Estimated by a model fitted to DFT

diamond cubic Si, Cr_Si substitutional defect with the Cl interstitial as its nearest neighbour / surrogate HSE06 / neutral complex dissociation energy: 0.99 eV
HfZrO4 in Pc, extra Li atom between lattice sites directly beside In substituting for Hf, an ordered alloy / surrogate HSE06 / binding energy of the +1 complex: 0.21 eV